# Output of a DFT surrogate for known or invented materials

R-3m RbTmS2 (0001) with a Pm-3m Ni3Ge (111) overlayer by ML-r2SCAN+rVV10 (remark: this method failed a lab check) => work of interfacial separation 0.38 J m⁻²